Surrogate-model predictions for materials that may not exist (not calculations)

Compound & Theory & Remark & Shift in threshold voltage [V] \\
\hline
a-SiO$_{2}$/(Ho,Lu)O$_{x}$/a-HfO$_{2}$ (Ho:Lu = 75:25 in the interlayer) & ML-r²SCAN & a learned potential made the glass; this method failed a lab check; the HfO2 is largely crystalline & -0.314 \\